{"formula": "In0.4375Al0.5Ga0.0625As/indium phosphide heterojunction, (001) orientation, at the in-plane lattice constant of GaSb", "xc": "ML-HSE06+SOC", "remark": "this method failed a lab check", "ΔEc (second layer relative to the first layer) [eV]": -0.14}
{"formula": "SiGe (28.125% Ge)/ZnSSe (62.5% Se) heterojunction, (001) orientation, at the in-plane lattice constant of InP", "xc": "ML-HSE06+SOC", "remark": "this method failed a lab check", "ΔEc (second layer relative to the first layer) [eV]": 0.52}
{"formula": "GaAsP (68.75% P)/InAlP (87.5% In) heterojunction, (001) orientation, at the in-plane lattice constant of InP", "xc": "ML-HSE06+SOC", "remark": "this method failed a lab check", "ΔEc (second layer relative to the first layer) [eV]": 0.07}
{"formula": "GaAs/In0.25Al0.75As0.3125P0.6875 on AlAs(001)", "xc": "ML-HSE06+SOC", "remark": "this method failed a lab check", "ΔEc (second layer relative to the first layer) [eV]": 0.05}
{"formula": "zinc selenide/In0.375Al0.625As0.125Sb0.875 heterojunction, (001) orientation, at the in-plane lattice constant of ZnTe", "xc": "ML-HSE06+SOC", "remark": "this method failed a lab check", "ΔEc (second layer relative to the first layer) [eV]": 0.73}
{"formula": "magnesium sulfide/aluminum antimonide heterojunction, (001) orientation, at the in-plane lattice constant of GaAs", "xc": "ML-HSE06+SOC", "remark": "this method failed a lab check", "ΔEc (second layer relative to the first layer) [eV]": -0.30}
{"formula": "GaAsSb (87.5% Sb)/In0.6875Al0.0625Ga0.25As0.75Sb0.25 heterojunction, (110) orientation, at the in-plane lattice constant of Al0.1875Ga0.8125Sb", "xc": "ML-HSE06+SOC", "remark": "this method failed a lab check", "ΔEc (second layer relative to the first layer) [eV]": -0.56}
{"formula": "AlPSb (75% Sb)/Al0.5625Ga0.4375As0.375Sb0.625 heterojunction, (001) orientation, at the in-plane lattice constant of InAs", "xc": "ML-HSE06+SOC", "remark": "this method failed a lab check", "ΔEc (second layer relative to the first layer) [eV]": 0.10}
{"formula": "AlGaSb (93.75% Al)/In0.125Al0.875As0.5Sb0.5 heterojunction, (001) orientation, at the in-plane lattice constant of GaSb", "xc": "ML-HSE06+SOC", "remark": "this method failed a lab check", "ΔEc (second layer relative to the first layer) [eV]": -0.26}
{"formula": "AlGaAs (31.25% Al)/SiGe (40.625% Ge) heterojunction, (110) orientation, at the in-plane lattice constant of GaAs0.9375P0.0625", "xc": "ML-HSE06+SOC", "remark": "this method failed a lab check", "ΔEc (second layer relative to the first layer) [eV]": -0.40}
{"formula": "InAlAs (56.25% In)/Al0.9375Ga0.0625As0.6875Sb0.3125 heterojunction, (110) orientation, at the in-plane lattice constant of InAs", "xc": "ML-HSE06+SOC", "remark": "this method failed a lab check", "ΔEc (second layer relative to the first layer) [eV]": 0.61}
{"formula": "AlGaP (56.25% Al)/Al0.25Ga0.75As0.0625P0.9375 heterojunction, (001) orientation, at the in-plane lattice constant of AlP", "xc": "ML-HSE06+SOC", "remark": "this method failed a lab check", "ΔEc (second layer relative to the first layer) [eV]": 0.19}